Estimates from a network trained on simulations for possibly hypothetical materials:

With ML-r2SCAN meta-GGA, we obtain for Sc4Pd2AgAl (R-3m) a transverse acoustic velocity of 2.5 km s⁻¹. Calculations on tetragonal Ba2CaFe2O6 (I4/mmm, tetragonal) with ML-r2SCAN+U yield a vibrational free energy F_vib at T = 200 K of 40 meV per atom. With ML-r2SCAN with HSE06 band edges, we obtain for antisite Si on the Zr sublattice in tetragonal Hf2Zr5Si2O18 (P4/nmm, tetragonal) (under the most favorable growth conditions for the defect) (remark: further charges may be stable) a formation energy at the VBM for charge state +1 of 0.9 eV. Calculations on orthorhombic K2AgTaTe4 (Fddd, orthorhombic) with ML-r2SCAN+rVV10 and r2SCAN yield a stabilisation energy of the hole polaron of 23 meV.